1. Tl₂SrF₈ (P2₁3), temp. 300 K: ML-r²SCAN isotopically pure lattice thermal conductivity 0.89 W/(m K)
2. PdGeSeS₂ (C2/m), temp. 300 K: ML-r2SCAN+rVV10 isotopically pure lattice thermal conductivity 13.1 W/(m K)
3. Al₃B₂As₅ (Pnma): ML-r2SCAN+rVV10 average lattice thermal conductivity κL at 300 K without isotope scattering (Boltzmann transport equation, r2SCAN) 26.9 W/(m K)
4. In12Sn3OsSe2O12 (Pa-3), at 300 K: ML-r²SCAN isotopically pure lattice thermal conductivity 2.93 W/(m K)
5. MgTa4VO12 (P1), at 300 K: ML-r2SCAN+U isotopically pure lattice thermal conductivity 5.6 W/(m K)
6. C₇H₆BFO₂ (P1̄), temp. 300 K: ML-r²SCAN isotopically pure lattice thermal conductivity 1.72 W/(m K)
7. Ce4PdO9 (Fmmm), at 300 K: ML-r²SCAN isotopically pure lattice thermal conductivity 6.6 W/(m K)
8. Ba₂BeAs₂ (Cmc2₁), temp. 300 K: ML-r2SCAN+rVV10 isotopically pure lattice thermal conductivity 2.00 W/(m K)
9. Cd2BeTe3 (Imm2): ML-r²SCAN average lattice thermal conductivity κL at 300 K without isotope scattering (Boltzmann transport equation, r2SCAN) 5.2 W/(m K)
10. Fr₂KZrOF₅ (I4mm), temp. 300 K: ML-r²SCAN isotopically pure lattice thermal conductivity 0.90 W/(m K)
11. NaTa₃O₈ (Ibam), temp. 300 K: ML-r²SCAN isotopically pure lattice thermal conductivity 3.3 W/(m K)
12. MgHgS2 (I-42d), temperature: 300: ML-r2SCAN+rVV10 average lattice thermal conductivity κL at 300 K without isotope scattering (Boltzmann transport equation, r2SCAN) 1.08 W/(m K)
13. HfPtS (F-43m), at 300 K: ML-r²SCAN isotopically pure lattice thermal conductivity 5.9 W/(m K)
14. Sm3InS6 (Cmc21), at 300 K: ML-r2SCAN+rVV10 isotopically pure lattice thermal conductivity 3.06 W/(m K)
15. Ca₂N₂Se₆ (P2₁/c): ML-r²SCAN average lattice thermal conductivity κL at 300 K without isotope scattering (Boltzmann transport equation, r2SCAN) 0.75 W/(m K)
16. Ca₃Bi₄O₉ (Cc), temperature: 300: ML-r²SCAN average lattice thermal conductivity κL at 300 K without isotope scattering (Boltzmann transport equation, r2SCAN) 1.07 W/(m K)
17. KInSiS₄ (Cmcm), temperature: 300: ML-r2SCAN+rVV10 average lattice thermal conductivity κL at 300 K without isotope scattering (Boltzmann transport equation, r2SCAN) 1.36 W/(m K)
18. Na3GaB4O9 (P21/m), at 300 K: ML-r²SCAN isotopically pure lattice thermal conductivity 2.39 W/(m K)
19. ternary skutterudite Co₂Ge₃Se₃, temp. 300 K: ML-r2SCAN+rVV10 isotopically pure lattice thermal conductivity 10.9 W/(m K)
20. Zn2CoV2O8 (Cmce), at 300 K: ML-r2SCAN+U isotopically pure lattice thermal conductivity 4.8 W/(m K)
21. Ba3Ga3TaSi2O14 (P321), at 300 K: ML-r²SCAN isotopically pure lattice thermal conductivity 2.96 W/(m K)
22. TaNbV2Cu2W2O16 (C2/c), at 300 K: ML-r²SCAN isotopically pure lattice thermal conductivity 2.62 W/(m K)
23. ScAlSe₃ (R3m), temp. 300 K: ML-r²SCAN isotopically pure lattice thermal conductivity 12.0 W/(m K)
24. K2HgSnTeSe3 (P4/mmm), at 300 K: ML-r2SCAN+rVV10 isotopically pure lattice thermal conductivity 0.65 W/(m K)
25. CaGd₂Mn₃Al₂O₁₃ (P1̄), temp. 300 K: ML-r2SCAN+U isotopically pure lattice thermal conductivity 6.5 W/(m K)
26. Li₂₁Tm₃ScP₉S₃₉ (P1): ML-r2SCAN+rVV10 average lattice thermal conductivity κL at 300 K without isotope scattering (Boltzmann transport equation, r2SCAN) 1.01 W/(m K)
27. Ca2MgH6 (P-3), temperature: 300: ML-r2SCAN+rVV10 average lattice thermal conductivity κL at 300 K without isotope scattering (Boltzmann transport equation, r2SCAN) 7.8 W/(m K)
28. Be₄Se₃S (Pmn2₁), temp. 300 K: ML-r2SCAN+rVV10 isotopically pure lattice thermal conductivity 63 W/(m K)
29. Al₄B₂Sb₃P₃ (I4̄m2), temp. 300 K: ML-r2SCAN+rVV10 isotopically pure lattice thermal conductivity 52 W/(m K)
30. ScTaCo₂Sb₂ (Pmn2₁), temp. 300 K: ML-r2SCAN+rVV10 isotopically pure lattice thermal conductivity 13.9 W/(m K)
31. Li₂AcInSe₄ (P3₁21), temp. 300 K: ML-r²SCAN isotopically pure lattice thermal conductivity 1.18 W/(m K)
32. InSiO3 (P-31m), at 300 K: ML-r²SCAN isotopically pure lattice thermal conductivity 27.5 W/(m K)